YIn–GaAs(110) interface; ML-r2SCAN with HSE06 band edges (remark: this method failed a lab check); n-type barrier height: 0.46 eV